Formula & Space group & Functional & Plasma frequency ω_p [eV] \\
\hline
ScCoAl₅ & P4/mmm & ML-r2SCAN & 4.56 \\